According to ML-r2SCAN+U, SrWF6 (P-1) has a mh of 19 mₑ. At the ML-r2SCAN level, SrMg3Sn4O12 (C2) shows a mh of 6 mₑ. According to ML-r2SCAN+rVV10, Rb2Mg3Te4 (P21/c) has a mh of 1.6 mₑ. According to ML-r2SCAN, TiP2O6 (Fdd2) has a mh of 5 mₑ.